Estimates, from a fitted model

For each compound: ML-estimated resistivity [μΩ cm]; ML-estimated melting temperature T_m [kelvin]; ML-estimated rigidity modulus [GPa]
EuNb2Ge2 | 98 1871 57
HgNi$_5$P | 23.9 1281 63
Nb$_6$Si$_5$ | 70 2486 120
CaFe2GeB2 | 151 1564 78
hexagonal Co$_2$Te$_2$Bi (P6$_3$/mmc, No. 194) | 128 1085 28
Rh$_3$YN | 39.4 1750 79
Sn$_2$CuTiCa | 61 1255 32
V$_{2.78}$Cr$_{0.22}$Au | 150 1661 71
NbZrHfTmC$_4$ | 61 3192 150
PrSb2Se | 97 1500 32
Mo$_3$Al$_2$O | 148 1858 100
SrAs$_2$Rh$_4$ | 82 1565 52
YCrAsO | 1805 1779 40
Tb$_3$Si$_4$Mo$_2$ | 132 1979 72
LaVCrS | 299 1681 41
BaNiAs | 100 1383 27
Cu$_{0.05}$Pd$_{0.9}$Ni$_{0.1}$Te$_2$ | 53 999 26
Bi$_2$Na | 33.7 697 10
Sb$_7$Cu$_3$ | 44.0 733 30
Ce$_{0.1}$Ho$_{0.9}$ | 110 1520 23
In$_9$Rh$_4$Ce$_{11}$ | 120 1323 28
SnBi | 35.1 520 18
LaPGa3 | 44.4 1155 39
B2Ni5Si | 42.2 1460 90